Estimates for ideal, clean interfaces

We ran surrogate r2SCAN+rVV10 on Pm-3m ScRh3(111) on Fm-3m Li2Te(111) (remark: this method failed a lab check: work of separation) and found that its work of interfacial separation is 1.09 J/m^2.
When the SrSn2As2(0001)/calcium cyanamide (01-12) interface is calculated with surrogate r2SCAN+rVV10 (remark: this method failed a lab check: work of separation), the work of interfacial separation is 0.33 J/m^2.